{"formula": "Ba5Mg4Zn", "sg": "#123", "xc": "ML-r²SCAN", "unscreened intraband plasma energy [eV]": 3.61}
{"formula": "WCrPd6", "sg": "#187", "xc": "ML-r²SCAN", "unscreened intraband plasma energy [eV]": 3.04}
{"formula": "Ca2Zn3AlGe4", "sg": "#115", "xc": "ML-r²SCAN", "unscreened intraband plasma energy [eV]": 5.05}
{"formula": "GdHfZn3Ga2", "sg": "#15", "xc": "ML-r²SCAN", "unscreened intraband plasma energy [eV]": 3.67}